Estimates for ideal, clean interfaces

Compound & Method & Remark & Work of separation [J/m²] \\
\hline
P-62m Pd2Si(10-10) on P63/mmc Be(10-11) & ML-estimated r²SCAN+rVV10 & - & 3.27 \\
hexagonal LaGa2 (0001)/tetragonal CuInTe2 (110) junction & ML-estimated r²SCAN+rVV10 & this method failed a lab check: work of separation & 1.82 \\